ML estimates for known or invented materials:

According to ML-r2SCAN, triclinic Er2Sc2Ir4Os3 (space group P-1) has a bulk modulus of elasticity of 207 GPa.
At the ML-r2SCAN level, Eu7Dy14NbSiO15 (space group I4/mmm) shows a bulk modulus of elasticity of 101 GPa.